Estimates, from a fitted model

# ML-estimated compression modulus [GPa]
Rb2.2Tl0.8NiO2: 29
P42/mbc Pb(PO2)2: 34
CeGe2Pt2: 130
Fe0.01W0.98Ni0.0096Pd0.0004: 310
TlZnF3: 76
Ba3Br2Dy2O5: 64
R-3c Sr3GaRhO6: 140
Ni0.6Zn0.4O: 190
CaAl2(SiSe4)2: 35
K2ZrAs3O4F7: 19
GdPd3B0.245Si0.105: 140
Fe2.03Ti0.97O4: 140
Sc2.01CO4.43F0.4H1.6: 90
Pr2Ti2O7: 170
Cd13In6Te12Se8S2: 35
Zr2IrSe: 150
Si0.25C0.75: 230
IrB2: 310
Cs2TeRu2I12: 11
Pa-3 NiN2: 230
LaMnAsO0.96F0.04: 71
Tm2Te3: 41
Ba3MoNb0.96Ta0.04O8.5: 69
Tl2S3: 24